Estimated by a model fitted to DFT

Within estimated r²SCAN+rVV10, a cubic Ge(110)/orthorhombic perovskite NdRhO<sub>3</sub>(001) junction is found to have a work of interfacial separation of 2.06 J m⁻².
Within estimated r²SCAN+rVV10, a cubic ScSe(100)/tetragonal Zr<sub>2</sub>Ni(110) junction is found to have a work of interfacial separation of 1.88 J m⁻².